{"compound": "B3Fe5O12", "space_group": "Ia-3d", "system": "(110) surface", "method": "ML-r²SCAN+U", "specific surface energy [J/m^2]": 1.16}
{"compound": "Ag(100)–PtSe2 monolayer interface", "method": "ML-r²SCAN+rVV10", "unrelaxed separation energy per unit area [J/m^2]": 0.91}
{"compound": "ruthenium diarsenide (RuAs2)", "space_group": "Pnnm, orthorhombic", "method": "ML-HSE06", "high-frequency relative permittivity": 16.9}
{"compound": "Fr7CsK4Sc4Br24", "space_group": "Fm-3m, cubic", "method": "ML-r²SCAN+rVV10", "hole eff. mass [m_0]": 3.5}
{"compound": "monoclinic Ga2O3(100) covered by cubic KMgF3(100)", "method": "ML-r²SCAN+rVV10 with HSE06 band edges", "valence band discontinuity ΔEv (positive if higher in KMgF3) [eV]": -2.22}
{"compound": "Ni(001) bonded to PbF2(110)", "method": "ML-r²SCAN+rVV10", "remark": "this method failed a lab check", "work of separation W_sep [J/m^2]": 0.87}
{"compound": "amorphous Ta60Y22Sb18 oxide", "method": "an ML model of a learned potential", "density [g/cm^3]": 6.08}
{"compound": "CuNiFeSnO5", "space_group": "Pmn21", "method": "ML-r²SCAN+U", "remark": "without LO-TO splitting", "ω_max(Γ) [cm^-1]": 667}
{"compound": "Zn2ZrGeN4", "space_group": "Cm", "system": "temperature: 300", "method": "ML-r²SCAN+rVV10", "κL (avg., isotopically pure, 300 K, r2SCAN-BTE) [W/mK]": 17.2}
{"compound": "DyNbO3", "space_group": "P4mm", "method": "ML-HSE06", "remark": "4f levels left out", "predicted E_gap [eV]": 0.46}
{"compound": "amorphous Si45B39Al16 oxide", "method": "ML-r²SCAN with HSE06's shift", "remark": "a learned potential made the glass; this method failed a lab check", "predicted E_Tauc [eV]": 7.50}
{"compound": "AgAlP2S6", "space_group": "P-31c, trigonal", "system": "aluminum vacancy (V_Al) diffusion, ion charge: 2, path: the easiest", "method": "ML-r²SCAN+rVV10 on a learned potential's paths", "diffusion energy barrier [eV]": 1.27}